Calculated results with some random noise added

compound; symmetry; system; method; remark; result
alpha-Al2O3; R-3c; Ca on Al's site next to interstitial H; approximate hybrid DFT (HSE06); -; Eb ((Ca_Al-Hᵢ)⁺¹ formed from Ca_Al⁰ + Hᵢ⁺¹, positive = bound) 0.47 eV
alpha-Ge; -; N_Ge–P_Ge complex; approximate hybrid DFT (HSE06); -; Eb (n-type limit, EF = Ec, positive = bound) 1 eV
hexagonal La₂O₃; P3̄m1; Hf_La–Si_La complex; approximate hybrid DFT (HSE06); -; Eb ((Hf_La-Si_La)⁺² formed from Hf_La⁺¹ + Si_La⁺¹, positive = bound) 0.51 eV
α-quartz SiO2; P3221; B on Si's site next to Zr on Si's site; approximate hybrid DFT (HSE06); -; Eb (n-type limit, EF = Ec, positive = bound) -0.37 eV
HfZrO4; Pc; La on Hf's site next to Ta on Hf's site, an ordered alloy; approximate hybrid DFT (HSE06); "some electrons of La_Hf–Ta_Hf(-5) may be the host's own; La_Hf–Ta_Hf(-5) may not be converged; some electrons of Ta_Hf(-4) may be the host's own"; Eb (n-type limit, EF = Ec, positive = bound) 0.09 eV
zinc blende AlAs; -; V_Al–Hᵢ complex; approximate hybrid DFT (HSE06); "v_Al–H_i can rearrange into a lower defect; v_Al can rearrange into a lower defect"; Eb ((V_Al-Hᵢ)⁻¹ formed from V_Al⁻² + Hᵢ⁺¹, positive = bound) 2.17 eV
Cu2O; Pn-3m; Cl on O's site next to interstitial H; approximate hybrid DFT (HSE06); -; Eb ((Cl_O-Hᵢ)⁺² formed from Cl_O⁺¹ + Hᵢ⁺¹, positive = bound) 0 eV
wurtzite GaN; -; Si_Ga–Zn_Ga complex; approximate hybrid DFT (HSE06); -; Eb ((Si_Ga-Zn_Ga)⁰ formed from Si_Ga⁺¹ + Zn_Ga⁻¹, positive = bound) 0.89 eV
monoclinic HfO₂; P2₁/c; Sn_Hf–Fᵢ complex; approximate hybrid DFT (HSE06); "Sn_Hf–F_i(+1) can rearrange into a lower defect; Sn_Hf–F_i(+1) is lower with its parts further apart; Sn_Hf–F_i can rearrange into a lower defect; F_i(+1) can rearrange into a lower defect; F_i can rearrange into a lower defect"; Eb ((Sn_Hf-Fᵢ)⁺¹ formed from Sn_Hf⁰ + Fᵢ⁺¹, positive = bound) -0.01 eV
zinc-blende GaSb; F-43m; Be on Ga's site next to Be on Ga's site; approximate hybrid DFT (HSE06); -; Eb (neutral pair from neutral constituents, positive = bound) -0.19 eV
monoclinic Ga₂O₃; -; Li_Ga–Sn_Ga complex; approximate hybrid DFT (HSE06); -; Eb ((Li_Ga-Sn_Ga)⁺² formed from Li_Ga⁺¹ + Sn_Ga⁺¹, positive = bound) -0.01 eV
β-Si3N4; P63/m; Ti on Si's site next to a vacancy of N; approximate hybrid DFT (HSE06); -; Eb ((Ti_Si-V_N)⁺¹ formed from Ti_Si⁰ + V_N⁺¹, positive = bound) 1 eV